Read every value below as a machine-learned estimate of what the stated method would give, not as a calculation or measurement. Some random noise has been added.

Note that the surrogate DFT (r2SCAN) interface segregation energy for the O_i defect located at the Si(110)/Mo boundary (remark: an idealized interface) is -0.53 eV.
Based on surrogate hybrid DFT (HSE06), the complex binding energy (sum of the two neutral formation energies minus that of the neutral pair) for an added S atom on top of the layer in the first coordination shell of the Hf adatom in monolayer WSe₂ is estimated at about 2.4 eV.
If surrogate hybrid DFT (HSE06) is used for H on O's site next to interstitial H in anatase TiO2 (I41/amd), the resulting pair binding energy (neutral pair from neutral constituents, positive = bound) is 1.5 eV.
Note on C_i-C_O in wurtzite zinc oxide (P63mc): binding energy (positive if they attract) (between neutral defects) with surrogate hybrid DFT (HSE06) is about 3.7 eV.
For the vacancy–Au complex (V_N–Au_i) in wurtzite aluminum nitride, the binding energy Eb (neutral defects, isolated defects minus complex) expected from surrogate hybrid DFT (HSE06) is 7.14 eV.
The pair binding strength (energy by which the neutral pair lies below its separate neutral constituents) that surrogate hybrid DFT (HSE06) assigns to As occupying one S site directly beside the V_Mo defect in monolayer MoS₂ is 1.9 eV.
In this work, the relaxed work of separation (cost per unit area of detaching the film, with the impurity on the more favourable face) for the Sn(100)-on-CuAl2-type Ni₂B(101) interface carrying S at 1/2 monolayer coverage (remark: this method has passed no lab check, and failed one on pairs that react) at the surrogate r2SCAN+rVV10 level is 0.9 J m⁻².
